Estimates, from a fitted model

Columns: ML-estimated mean atomic volume [Å³]; ML-estimated highest phonon frequency [wavenumbers]; ML-estimated tensile modulus [gigapascals]; ML-estimated shear modulus μ [GPa]; ML-estimated compression modulus [GPa]
PtCdCl<sub>6</sub>: 24.0 350 30 11.5 24.2
SrMgB2O5: 11.21 1500 110 41.6 87
Fe<sub>3</sub>CaGe<sub>2</sub>HO<sub>9</sub>: 11.17 1400 130 50 126
Bi<sub>3</sub>BaO (Pm-3m): 29.0 190 54 20.4 48.6
KNaMnS3Ge4O7: 18.11 830 49 19.1 42.4
KLiV3O10: 14.37 1000 47 18.5 34.4
N<sub>3</sub>Rb<sub>3</sub>W: 22.5 960 35 13.6 34.1
C2Se3O4F4: 15.59 1500 17 6.7 13.1
C5H6O4ClSBr: 12.62 3200 14 5.6 10.5
GaV<sub>2</sub>K<sub>3</sub>O<sub>8</sub> (P-1): 15.59 960 53 21.0 40.9
MnCuNa<sub>2</sub>F<sub>7</sub> (Imma): 12.71 620 54 21.0 50
Ag<sub>6</sub>Cr<sub>3</sub>S<sub>5</sub>O<sub>27</sub>: 13.29 1300 32 12.2 37.9
CaV2PtO8: 13.19 900 100 36.4 76
BaGa2Se6: 27.9 280 42 16.0 29.2
Nb<sub>3</sub>La<sub>2</sub>S<sub>6</sub>: 20.5 380 110 44.3 93
Ba1.92Eu0.016Nd0.024Ce0.04MgGe2O7: 16.31 870 90 36.5 85
Ti2Tl3H3O12: 11.61 1800 90 33.4 102
Al<sub>7</sub>Zn<sub>3</sub>Dy: 17.30 330 140 56 83
YZnO3: 12.70 650 160 59 155
Tl4Hg3Bi2As8S20: 24.5 380 34 13.5 26.2
Li<sub>2</sub>PO<sub>3</sub>F (C2/c): 11.33 1200 69 28.3 48.7
Ag<sub>3</sub>VGeSe<sub>6</sub>: 23.5 350 37 13.6 36.5
Mo<sub>6</sub>As<sub>9</sub>Se<sub>4</sub>S<sub>10</sub>O<sub>20</sub>F<sub>65</sub>: 15.68 1200 17 7.0 11.9
VMg<sub>3</sub>: 19.68 300 80 34.4 55
PdIr<sub>0.75</sub>Ru<sub>0.25</sub>N<sub>9</sub>H<sub>15</sub>O<sub>11</sub>: 9.66 3200 25 9.7 17.5
Fe<sub>4</sub>PF<sub>9</sub>: 12.70 690 67 26.6 68
YNaTe<sub>2</sub>: 31.4 170 48 19.5 30.9
CuHg2AlSe4: 24.5 360 54 20.6 56
Mg<sub>2</sub>PCl<sub>7</sub>O<sub>8</sub> (P2<sub>1</sub>/c): 19.35 1200 24 9.6 18.4
K<sub>3</sub>Sb<sub>2</sub>N<sub>3</sub>O<sub>9</sub>F<sub>6</sub>: 15.07 1400 27 10.6 20.9
Mg<sub>2</sub>SiPd<sub>3</sub>: 15.30 360 140 52 130
YLi<sub>3</sub>As<sub>2</sub>: 17.59 370 100 46.2 53